At the ML-PBEsol level, Cu$_{3}$Bi$_{3}$SbTe$_{9}$O$_{4}$ [I-42m] shows an estimated E$_{g}$ of 0.00 eV.
According to ML-HSE06 with spin–orbit coupling, the ruthenium/Sn$_{0.09375}$Si$_{0.90625}$ heterojunction, strained to Si$_{0.0625}$Ge$_{0.9375}$ (001) (remark: this method failed a lab check) has a valence band discontinuity ΔE$_{v}$ (positive if higher in Ru) of -0.30 eV.
According to ML-r2SCAN+rVV10 with HSE06 band edges, P63/mmc Hf(10-11) on Pnma Ba3GeO(010) (remark: this method failed a lab check) has an electron injection barrier of 0.48 eV.
At the ML-r2SCAN level, the (210) face of NbNiAs [Pnma] shows a nitrogen adsorption energy calculated with the r²SCAN functional of -0.67 eV.
According to ML-r2SCAN+rVV10, RbSr2Mg2S2F5 [I4/mmm] has a bulk elastic modulus of 68 GPa.
At the ML-r2SCAN+rVV10 level, amorphous Ge24In8Te40Se28 (remark: a learned potential made the glass) shows a formation energy per atom of -0.12 eV/atom.
According to ML-r2SCAN+rVV10, palladium (111)/C54-structured titanium disilicide (111) (remark: this method failed a lab check) has a reversible work per unit area to separate the interface into two free surfaces of 4.12 J m-2.
According to ML-r2SCAN+rVV10 with HSE06 band edges, 1L WSi$_{2}$N$_{4}$/lead (110) (remark: this method failed a lab check) has an electron injection barrier of 0.63 eV.
According to ML-RPBE, the (100) surface of MoNi10B3 [Fm-3m] has a CO adsorption energy (RPBE) of -1.66 eV.
At the ML-r2SCAN level, MgScAg5Bi5 [Pmmm] shows a plasma energy ħω_p of 4.74 eV.
At the ML-r2SCAN level, an yttrium/c-BN (001) Schottky contact shows an interfacial energy γ of 0.93 J m-2.
At the ML-r2SCAN with HSE06 band edges level, an Y$_{2}$Au/O-terminated diamond (001) Schottky contact (remark: this method failed a lab check) shows an electron injection barrier of 3.97 eV.
According to ML-r2SCAN+rVV10, amorphous La51Ir30Si19 oxynitride with 6% N (remark: a learned potential made the glass) has a mass density (ρ) of 6.52 g cm⁻³.
At the ML-r2SCAN with HSE06's shift level, amorphous Ge49S22Te16Se13 (remark: a learned potential made the glass; this method failed a lab check) shows an estimated Tauc gap energy E$_{T}$ of 0.67 eV.
According to ML-r2SCAN, potassium disilicate (K$_{2}$Si$_{2}$O$_{5}$) [I4$_{1}$] has a rigidity modulus of 20.9 GPa.
At the ML-r2SCAN level, Sc6InBi5B4O24 [P-1] shows an optical permittivity ε$_{opt}$ of 4.69.